Surrogate-model predictions

Compound  Space group  System  Functional  Remark  Thermodynamic charge transition level (+2/+1) from the valence band [eV]
diamond cubic Si  Fd-3m  Fe at an interstitial site adjacent to the Bi_Si substitutional defect  ML-HSE06  shallow levels aren't counted  0.33